# Approximate values from a learned model for known or invented materials (not calculations)

Calculations on Bi(BF4)3 (P6_3/m, No. 176) with ML-r²SCAN yield a hole effective mass of 8 m0. Calculations on KCeSe4 (P4/nbm) with ML-r2SCAN+rVV10 yield a hole effective mass of 6 m0.